The following values are all machine-learning estimates of the named functional's results, rather than calculations or measurements. Some random noise has been added.

For the Pd interstitial at the junction of Re and Si(001) (remark: an idealized interface), the ML-estimated r2SCAN interfacial segregation energy (energy at the preferred interface site, taking the semiconductor interior as zero) is -1.6 eV.
The predicted work of adhesion (energy per area to part the interface into relaxed surfaces, leaving the impurity where the energy is lower) for the Pt(111)/IrO2(110) (rutile structure) boundary decorated with O at a dose of 8.8e14 cm^-2 (remark: not checked against measurements), using ML-estimated r2SCAN, is 1.4 J/m2.
According to ML-estimated r2SCAN, the segregation energy (dopant energy at the best interface site minus that inside the semiconductor) for one H atom in an interstitial position at the junction of HfGe and Si(110) (remark: an idealized interface) equals -0.6 eV.
Using ML-estimated HSE06, we find that the defect-pair binding energy for a defect pair in wurtzite ZnO with the Si-on-O substitution next to one Ga atom in place of a host Zn atom (remark: all defects neutral) is 1.12 eV.
The entry for the Os(0001)/caesium chloride-type RuSi(110) boundary decorated with F impurities at 7.2e14 cm⁻² (remark: this method has passed no lab check, and failed one on pairs that react) records the ML-estimated r2SCAN+rVV10 work of adhesion (energy per area to part the interface into relaxed surfaces, leaving the impurity where the energy is lower) as 0.8 J/m².
In ML-estimated HSE06, the neutral-interstitial binding energy associated with germanium containing the Zn_i defect attached to the vacancy-centred Si4V cluster is about 4.7 eV.
When the Mn_Si substitutional defect and an interstitial N atom in adjacent positions in the SiGe, ordered as zinc blende (the real alloy is random) lattice is treated with ML-estimated HSE06, the binding energy (drop in energy from two distant neutral defects to one neutral pair) is 2.1 eV.
The ML-estimated r2SCAN+rVV10 prediction for the relaxed work of separation (cost per unit area of detaching the film, with the impurity on the more favourable face) of the Ag(001)/C40-type TaSi2(11-21) interface after the addition of 13.0 atoms of S per square nanometre (remark: this method has passed no lab check, and failed one on pairs that react) is 0.8 J/m2.
The ML-estimated HSE06 data give the binding energy (drop in energy from two distant neutral defects to one neutral pair) for one Bi atom in place of a host Si atom and substitutional As on the O site on neighbouring sites in Si2N2O (Cmc21) as 4.88 eV.
In this work, the pair binding strength (energy by which the neutral pair lies below its separate neutral constituents) for an interstitial Co atom with the Sc_Si substitutional defect as its nearest neighbour in Si at the ML-estimated HSE06 level is 1.6 eV.
ML-estimated HSE06 puts the defect-pair binding energy for the Al_i defect paired with one N atom in place of a host Ge atom at nearest-neighbour distance in Ge (Fd-3m) (remark: all defects neutral) at 3.50 eV.
Property: dopant segregation energy (best interface site relative to the semiconductor interior, negative if the interface is preferred); system: the C_i defect at the buried interface of amorphous Hf0.7Ga0.3O1.85-covered SiGe3(001) (remark: an idealized interface; a learned potential made the glass); ML-estimated r2SCAN value: -0.29 eV.
Note on substitutional B at the plane of contact between Pd (fcc) and SiGe(110) (remark: an idealized interface): solute segregation energy (energy with the dopant at its preferred interface site less that with it in the semiconductor) with ML-estimated r2SCAN is -0.41 eV.
With ML-estimated HSE06, the pairwise binding energy for Ba occupying one Al site adjacent to Se on the O sublattice in α-Al2O3 (remark: all defects neutral) is 0.53 eV.
The ML-estimated r2SCAN number for the interfacial dopant segregation energy of a single H interstitial sitting between the Ta3Sn film and the Si(110) surface (remark: an idealized interface) is -0.8 eV.
The pair binding energy (neutral charge states, negative if unbound) that ML-estimated HSE06 assigns to the Br_Se substitutional defect paired with an interstitial Ru atom at nearest-neighbour distance in zinc-blende ZnSe is 0.69 eV.
